Surrogate-model predictions

When FePt (100)/PdS$_2$ (001) is calculated with ML-predicted r2SCAN+rVV10 (remark: this method failed a lab check: work of separation), the interfacial work of separation is 1.8 J m⁻².
When LaGa$_2$ (0001)/MoP (10-10) is calculated with ML-predicted r2SCAN+rVV10, the interfacial work of separation is 3.2 J m⁻².
We ran ML-predicted r2SCAN+rVV10 on Pm-3m TmTl(111) on Pmmn Ag3Sn(100) and found that its interfacial work of separation is 1.8 J m⁻².
We ran ML-predicted r2SCAN+rVV10 on Rh (100)/Lu (0001) and found that its interfacial work of separation is 5.3 J m⁻².
When AuSn$_4$ (010)/BaAg$_2$ (011) is calculated with ML-predicted r2SCAN+rVV10, the interfacial work of separation is 1.1 J m⁻².
When ErMg (100)/Ru (0001) is calculated with ML-predicted r2SCAN+rVV10, the interfacial work of separation is 3.8 J m⁻².
We ran ML-predicted r2SCAN+rVV10 on I4/mcm CoSn2(110) on Fm-3m Pb(111) and found that its interfacial work of separation is 1.4 J m⁻².
We ran ML-predicted r2SCAN+rVV10 on Fm-3m Ar(100) on Pnma BaBr2(100) and found that its interfacial work of separation is 0.1 J m⁻².